Calculated results with some random noise added

1. monoclinic HfO2 (space group P21/c), Sc on Hf's site next to Zr on Hf's site: approximate HSE06 binding energy (positive if they attract) (between neutral defects) 0.29 eV
2. 4H-SiC (space group P63mc), F on the C sublattice with an interstitial F atom as its nearest neighbour: approximate HSE06 binding energy for E_F pinned at mid-gap 3.75 eV